Estimated by a model fitted to DFT

Crystal	Method	Remark	Work of separation W_sep [J/m^2]
tetragonal BiOI(001) on tetragonal SrTiN₂(001)	surrogate r²SCAN+rVV10	-	0.49
Fm-3m TiN(100) on P6/mmm FeSn(10-10)	surrogate r²SCAN+rVV10	-	1.21
P-31m Ta2N(0001) on Fd-3m Pd13Te3(111)	surrogate r²SCAN+rVV10	-	4.6
Pnma Co2Si(001) on Pm-3m AuZn(100)	surrogate r²SCAN+rVV10	-	2.91
cubic LiZn(100) on orthorhombic Nb₂C(201)	surrogate r²SCAN+rVV10	-	2.9
Pnma ZrPtGe(100) on Fm-3m PtIn2(111)	surrogate r²SCAN+rVV10	-	2.56
Pm-3m ScAl3(100) on Pmmn Cu3Al(021)	surrogate r²SCAN+rVV10	-	2.71
hexagonal Ti₂InN(0001) on cubic Fe(110)	surrogate r²SCAN+rVV10	-	5.19
Mo-terminated Mo₃Si(110)/Zn(0001) interface	surrogate r²SCAN+rVV10	this method has passed no lab check, and failed one on pairs that react	3.77
rhombohedral Ni₃S₂(213̄1) on rhombohedral RbTmO₂(101̄4)	surrogate r²SCAN+rVV10	this method failed a lab check: work of separation	0.61
hexagonal Zn(101̄0) on monoclinic MgV₂O₆(101̄)	surrogate r²SCAN+rVV10	this method failed a lab check: work of separation	0.65
NbC(001)/Ag(001) interface	surrogate r²SCAN+rVV10	this method has passed no lab check, and failed one on pairs that react	1.66